Surrogate-model predictions

With surrogate r²SCAN+rVV10, we obtain for the CoAl(110)–C(0001) (graphite structure) interface (remark: this method failed its lab check) a work of separation of 0.31 J/m².

Calculations on Pm-3m LaPd3(100) on Cmcm TiSi2(010) with surrogate r²SCAN+rVV10 yield a work of separation of 3.7 J/m².

With surrogate r²SCAN+rVV10, we obtain for a Sc5Ge3(10-11)/Ag2BaSnS4(001) stack (remark: this method failed a lab check: work of separation) a work of separation of 1.83 J/m².

Calculations on a Ru4Si3(001)/TiRe(110) stack with surrogate r²SCAN+rVV10 yield a work of separation of 4.85 J/m².

With surrogate r²SCAN+rVV10, we obtain for a monoclinic MoO2(100)/PdTe2(0001) stack a work of separation of 0.64 J/m².

With surrogate r²SCAN+rVV10, we obtain for a ZrSi2(001)/Cu3Au(100) stack a work of separation of 3.14 J/m².

Calculations on Pmmn Ag3Sn(001) on Fd-3m Ti2C(100) with surrogate r²SCAN+rVV10 yield a work of separation of 2.36 J/m².

Calculations on P63/m Nb3Se4(10-10) on P2/c ZnWO4(010) with surrogate r²SCAN+rVV10 (remark: this method failed a lab check: work of separation) yield a work of separation of 1.01 J/m².